ML estimates for materials that may not exist.

Compound  Symmetry  Case  Method  Remark  Result
MgHfN2  I4_1/amd  vanadium replacing magnesium  ML-r2SCAN with HSE06 band edges  further charges may be stable  (0/1-) thermodynamic transition level above the valence band edge 2.06 eV
FeHf5Ta18O36  P3  -  ML-r2SCAN+U  -  shear elastic modulus 81 GPa